compound & symmetry & system & theory & E$_{ads}$(F) from r2SCAN [eV] \\
\hline
NbNiGe & P-62m & (11-21) surface & ML-DFT (r2SCAN) & -1.87 \\